At the ML-r2SCAN+rVV10 level, the (10-11) surface of ZnSnPbAs in R3m shows a surface energy of 0.6 J/m2. At the ML-r2SCAN+U level, Al9O14 in R32 shows a bulk modulus of 226 GPa. According to an ML model of a dielectric-dependent hybrid+SOC, the junction between La0.5Bi0.5ScO3 and SrSnO3 (substrate: BaHf0.25Ti0.75O3(001)) (remark: this method failed a lab check) has a hole barrier from the first layer into the second of 1.5 eV. At the ML-r2SCAN+rVV10 level, Ag8Au8Hg7ZrSn8Te32 in I-4 shows an estimated band gap of 0.0 eV. According to ML-r2SCAN+rVV10 with HSE06 band edges, a CoSi2 (110) contact to ZrS3 monolayer (remark: this method failed a lab check) has an electron barrier of 0.2 eV. According to ML-r²SCAN, melt-quenched amorphous Zr53B28Ga19 (remark: a learned potential made the glass) has a density of 6.2 g/cm³. At the ML-r2SCAN with HSE06 band edges level, Nb on Lu's site in Lu4N2S3 in C2/m (remark: further charges may be stable) shows a transition level above valence band (+1/0) of 2.0 eV. At the ML-r²SCAN level, Cr6Ni5Zn in Cmmm shows a plasma frequency of 2.9 eV.